Surrogate-model predictions

ML-estimated r2SCAN+rVV10 run on TiIr3 (100) [Pm-3m]/Pt3Si (10-1) [C2/m] junction finished: ideal work of separation = 4.5 J/m^2
ML-estimated r2SCAN+rVV10 run on Im-3m Li(100) on R-3c Al2O3(0001) (remark: this method failed a lab check: work of separation) finished: ideal work of separation = 2.2 J/m^2
ML-estimated r2SCAN+rVV10 run on R-3m CaCN2(01-12) on P-1 In4Sn3O12(001) finished: ideal work of separation = 1.1 J/m^2
ML-estimated r2SCAN+rVV10 run on ScAs (100) [Fm-3m]/SiSe2 (010) [Ibam] junction (remark: this method failed a lab check: work of separation) finished: ideal work of separation = 0.3 J/m^2
ML-estimated r2SCAN+rVV10 run on ScAl3 (110) [Pm-3m]/CrB4 (100) [Pnnm] junction finished: ideal work of separation = 4.3 J/m^2
ML-estimated r2SCAN+rVV10 run on Co (0001)/PtSi (111) (remark: this method has passed no lab check, and failed one on pairs that react) finished: ideal work of separation = 3.3 J/m^2
ML-estimated r2SCAN+rVV10 run on R-3m Y2C(0001) on R-3c AlF3(0001) (remark: this method failed a lab check: work of separation) finished: ideal work of separation = 1.8 J/m^2
ML-estimated r2SCAN+rVV10 run on W (100) [Im-3m]/PtCoO2 (11-20) [R-3m] junction finished: ideal work of separation = 4.3 J/m^2
ML-estimated r2SCAN+rVV10 run on P4/mmm BaNb4O6(001) on Fm-3m Cu(111) finished: ideal work of separation = 1.5 J/m^2
ML-estimated r2SCAN+rVV10 run on Al (100) [Fm-3m]/OsAl2 (001) [I4/mmm] junction (remark: this method failed a lab check: work of separation) finished: ideal work of separation = 2.1 J/m^2
ML-estimated r2SCAN+rVV10 run on Mo3Ga (111) [Pm-3n]/InN (0001)B [P63mc] junction (remark: this method failed a lab check: work of separation) finished: ideal work of separation = 4.2 J/m^2
ML-estimated r2SCAN+rVV10 run on TaN (10-11) [P-6m2]/ScTe (10-10) [P63/mmc] junction finished: ideal work of separation = 1.8 J/m^2
ML-estimated r2SCAN+rVV10 run on K (110)/C-ended Ti3AlC (111) (remark: this method has passed no lab check, and failed one on pairs that react) finished: ideal work of separation = 1.3 J/m^2
ML-estimated r2SCAN+rVV10 run on BaTiO3 (210) [P4mm]/GeTe (11-20) [R3m] junction finished: ideal work of separation = 0.8 J/m^2
ML-estimated r2SCAN+rVV10 run on HfIr3 (111) [Pm-3m]/LaOCl (001) [P4/nmm] junction (remark: this method failed a lab check: work of separation) finished: ideal work of separation = 0.8 J/m^2
ML-estimated r2SCAN+rVV10 run on P-6m2 NbN(10-10) on P212121 BaGeO3(001) (remark: this method failed a lab check: work of separation) finished: ideal work of separation = 0.9 J/m^2
ML-estimated r2SCAN+rVV10 run on HfC (100) [Fm-3m]/Ca2Sn (100) [Pnma] junction (remark: this method failed a lab check: work of separation) finished: ideal work of separation = 1 J/m^2
ML-estimated r2SCAN+rVV10 run on MoO2 (010) [P21/c]/RuAl (111) [Pm-3m] junction finished: ideal work of separation = 2.4 J/m^2
ML-estimated r2SCAN+rVV10 run on ZrSi2 (001) [Cmcm]/V2C (110) [Pbcn] junction finished: ideal work of separation = 4.2 J/m^2
ML-estimated r2SCAN+rVV10 run on Cs2P3 (111) [Fmmm]/GaN (110) [F-43m] junction finished: ideal work of separation = 0.5 J/m^2
ML-estimated r2SCAN+rVV10 run on PdCoO2 (0001) [R-3m]/MgTe (11-20) [P63mc] junction (remark: this method failed a lab check: work of separation) finished: ideal work of separation = 2.1 J/m^2
ML-estimated r2SCAN+rVV10 run on Fm-3m LuS(100) on Pm-3m TiRe(100) finished: ideal work of separation = 2.9 J/m^2
ML-estimated r2SCAN+rVV10 run on MoB (001) [I41/amd]/MoS2 (0001) [P63/mmc] junction (remark: this method failed a lab check: work of separation) finished: ideal work of separation = 0.7 J/m^2
ML-estimated r2SCAN+rVV10 run on Ag (100) [Fm-3m]/Cu3Al (100) [Pmmn] junction finished: ideal work of separation = 2.4 J/m^2